Estimated by a model fitted to DFT

## β-Si3N4, silicon on the nitrogen site neighboring interstitial manganese
ML-HSE06 hybrid DFT results
pairing energy (positive = bound) for (Si_{N}–Mn_{i})^+ from Si_{N}^+ + Mn_{i}^0: 1.74 eV